Learned estimates of DFT results for possibly hypothetical materials (not first-principles results)

formula & space group & system & theory & frequency at which the normalised accumulated lattice thermal conductivity reaches 90% [1/cm] \\
\hline
HfAgSb & F-43m & at 300 K & ML-r2SCAN meta-GGA & 99 \\
AgPdNaF6 & P-31c & at 300 K & ML-r2SCAN+U & 136 \\